ML-r2SCAN+U gives Hf2Mg3Ni3P6O25 in #8 a predicted minimum direct energy gap of 3.93 eV.